All values below are estimates from a machine-learned model of what the named method would give, not calculations or measurements. Some random noise has been added.

Turning to a defect pair of an In-on-Si substitution and an Y-on-Ge substitution in zinc blende SiGe (ordered arrangement of the alloy atoms), the estimated HSE06 pair binding energy (positive = bound) for neutral defects amounts to 0.64 eV.
Property: interstitial trapping energy (energy before capture minus energy after, neutral charge states throughout); system: diamond cubic elemental silicon (Fd-3m, no. 227) containing interstitial Mo attached to the In3V complex; estimated HSE06 value: 1.55 eV.
Using estimated HSE06, we find that the pairing energy for neutral pair from neutral constituents (positive means attraction) for a complex of a tantalum substitutional and a tellurium substitutional in silicon-I is about 1.75 eV.
This section concerns the (Ca(Si) + Auᵢ) complex in Si-I, whose E_bind for neutral pair from neutral constituents (isolated defects minus complex) in estimated HSE06 is 2.8 eV.
In this work, the E_b for neutral pair from neutral constituents (energy cost of separating the pair) for zirconium incorporated on the germanium sublattice adjacent to phosphorus incorporated on the silicon sublattice (Zr_Ge–P_Si) in zinc-blende SiGe (ordered mixed crystal) at the estimated HSE06 level is 1.39 eV.
In the case of one N atom in an interstitial position trapped by a dopant-vacancy complex of composition C2V in diamond-cubic Ge (#227), the interstitial detachment energy (cost of moving the added interstitial far from the cluster, all species neutral) from estimated HSE06 is 4.0 eV.
For a system consisting of diamond-cubic Ge (Fd-3m, No. 227) containing interstitial Cu attached to the vacancy-dopant cluster B4V, the estimated HSE06 trapping energy (energy released when the neutral cluster binds one more neutral interstitial) is 2.3 eV.
Method: estimated HSE06; property: Eb (neutral defects, isolated defects minus complex); structure: the P_Si–O_i pair in zincblende SiGe (F-43m, ordered arrangement of the alloy atoms); value: about -0.1 eV.
For the O-Sr pair (O_Si–Sr_Si) in diamond cubic Si (No. 227), we find the estimated HSE06 E_bind for neutral pair from neutral constituents (positive if bound) to be about 3.58 eV.
For the defect in germanium made by adding Au at an interstitial site to a single Mg4V defect, the sequential binding energy (energy with which the preformed neutral cluster holds one further neutral interstitial) expected from estimated HSE06 is 3.8 eV.
